crystal & space group & system & method & remark & result \\
\hline
Br2 Sn1 Y2 & R-3m, no. 166 & - & ML-r2SCAN+rVV10 & - & basal-plane hole effective mass 0.52 m_e \\
Al2 C1 Pt4 & I41/amd, no. 141 & - & ML-r2SCAN & - & imaginary part of the dielectric constant at a wavelength of 633 nm 20.6 \\
Cd7 Hg1 S8 & Cc, no. 9 & - & ML-r2SCAN+rVV10 and r2SCAN & - & maximum effective transverse piezoelectric stress constant of a clamped thin film 0.51 C m⁻² \\
In1 Mg2 Na1 Te4(001) surface & Pmn21, no. 31 & - & ML-r2SCAN+rVV10 & - & filled surface-state level above Ev 0.364 eV \\
amorphous Zn77Zr15As8 oxide & - & - & ML-r2SCAN+rVV10 & a learned potential made the glass & average bond length d_avg 1.997 Å \\
Ba3SrZn4 & P4/mmm & - & ML-r2SCAN & - & ε2 at 0.75 eV excluding the intraband (Drude) term 37.8 \\
Sr2SbPt4Ga3 & I4/mmm & - & ML-r2SCAN & - & ωp,max 5.09 eV \\
Hf1 Pd1 Rh2 & P4mm, no. 99 & - & ML-r2SCAN & - & cohesive energy with SOC 5.90 eV/atom \\
Al1 Co2 Nb2 Pt2 Zn1 & P-4m2, no. 115 & - & ML-r2SCAN & - & E 184 GPa \\
Be1 Ge2 Li2 Se6 & P-1, no. 2 & T = 300 K & ML-r2SCAN+rVV10 & - & ρc_v 1.61 MJ/(m³ K) \\
Sr2PdSn2 & C2/m & - & ML-r2SCAN & - & atomization energy per atom 3.64 eV/atom \\
Cu2 K1 Li1 Se2 Sn4 Te4 & P3m1, no. 156 & - & ML-HSE06 & - & density 5.49 g/cm^3 \\